These calculated values have been blurred a little, so none is exact

Within approximate HSE06, a Zn vacancy beside Ag replacing a Zn atom in wurtzite ZnO [P63mc] is found to have a thermodynamic charge transition level (-2/-3) from the valence band of 2.38 eV.
Substitutional Sr on the Hf sublattice paired with substitutional Y on the Hf sublattice in m-HfO2 was studied in approximate HSE06 (remark: the host may rearrange around Sr_Hf–Y_Hf(0); the host may rearrange around Sr_Hf–Y_Hf(-1)), where its thermodynamic charge transition level (0/-1) from the valence band equals 0.39 eV.